Estimates for ideal, clean interfaces

Compound; Functional; Remark; Ideal work of separation [J/m2]
ZrTe2 (0001) (P-3m1)/Pd (100) (Fm-3m) stack; surrogate r2SCAN+rVV10; -; 1.6
Pm-3m LaPb3(111) on Fm-3m Rb2PtCl6(111); surrogate r2SCAN+rVV10; this method failed a lab check: work of separation; 0.7
SmRh (110) (Pm-3m)/TaSi2 (0001) (P6_422) stack; surrogate r2SCAN+rVV10; -; 3.3
Ta2N (11-2-1) (P-31m)/IrO2 (101) (P4_2/mnm) stack; surrogate r2SCAN+rVV10; -; 4.8
Ni2Ge (100) (Pnma)/Y3TaO7 (010) (C222_1) stack; surrogate r2SCAN+rVV10; this method failed a lab check: work of separation; 1.3
Ti3Al (10-10) (P6_3/mmc)/MgAg (110) (Pm-3m) stack; surrogate r2SCAN+rVV10; -; 2.7
NbGe2 (10-10) (P6_222)/TaRuSb (110) (F-43m) stack; surrogate r2SCAN+rVV10; this method failed a lab check: work of separation; 2.7
YGe (010) (Cmcm)/Pt (111) (Fm-3m) stack; surrogate r2SCAN+rVV10; -; 3.8
NaScO2 (10-14) (R-3m)/KCl (100) (Fm-3m) stack; surrogate r2SCAN+rVV10; -; 0.4
CuPd (110) in contact with CeO2 (111); surrogate r2SCAN+rVV10; this method failed a lab check: a work of adhesion's change between two substrates; 1.4
Pm-3m RuAl(111) on I-42d CuGaTe2(110); surrogate r2SCAN+rVV10; this method failed a lab check: work of separation; 2.6
BiOI (001) (P4/nmm)/MgO (100) (Fm-3m) stack; surrogate r2SCAN+rVV10; -; 0.3
TaB2 (0001) (P6/mmm)/PdCu3 (110) (Pm-3m) stack; surrogate r2SCAN+rVV10; -; 4.2
Pd (110) (Fm-3m)/Ni (100) (Fm-3m) stack; surrogate r2SCAN+rVV10; -; 3.7
Mo3B2 (110) (P4/mbm)/ZrN (100) (Fm-3m) stack; surrogate r2SCAN+rVV10; -; 3.1
Co2FeGa (100) (Fm-3m)/MoN (10-10) (P6_3mc) stack; surrogate r2SCAN+rVV10; -; 4